Approximate values from a learned model for materials that may not exist (not simulated directly).

Formula, Symmetry, Functional, Intrinsic resistivity at 300 K [uOhm cm]
Sc2NSe, "R-3m, no. 166", ML-r²SCAN, 32.8
Co7Lu4Ge6, "Im-3m, no. 229", ML-PBEsol + spin-orbit coupling, 60
Ba2IrCu, R3m, ML-r²SCAN, 28.2
Pb2OsAl5NpO2, "I4/mmm, no. 139", ML-PBEsol, 51
MnReGe2, "P21/m, no. 11", ML-PBEsol, 107
Al6TiHf, "P4/mmm, no. 123", ML-r²SCAN, 11.0
FeHfGe, "P-62m, no. 189", ML-PBEsol, 93
PtBiS, "P213, no. 198", ML-PBEsol + spin-orbit coupling, 73